Estimates, from a fitted model

Columns: ML-estimated lattice constant c [Å]; ML-estimated thermal conductivity [W/(m K)]; ML-estimated compression modulus [GPa]
ScSeF [#129]: 10.07 4.6 66
SmPrGe [#109]: 14.11 3.3 58
MgAuY [#189]: 3.714 16 75
Ti0.5V0.5Se [#194]: 7.64 3.9 91
InBa3N3 [#176]: 6.96 1.5 46.1
Fe3AsN [#140]: 7.87 8.0 177
LiVCuF6 [P42/mnm]: 8.80 1.6 53
WS1.98O0.02 [#160]: 18.21 90 58